{"compound": "orthorhombic CaNiAl₂", "space_group": "Cmcm", "method": "ML-r2SCAN meta-GGA", "bulk resistivity at room temperature [uOhm cm]": 15}
{"compound": "tetragonal Fe₉Co₁₆Ge₃Rh₄", "space_group": "P4/mbm", "method": "ML-r2SCAN meta-GGA", "bulk resistivity at room temperature [uOhm cm]": 11}
{"compound": "orthorhombic Pd₆AuSn", "space_group": "Pmm2", "method": "ML-r2SCAN meta-GGA", "bulk resistivity at room temperature [uOhm cm]": 10}
{"compound": "orthorhombic Mg₈Pt₂Au", "space_group": "Immm", "method": "ML-PBEsol with spin–orbit coupling", "bulk resistivity at room temperature [uOhm cm]": 11}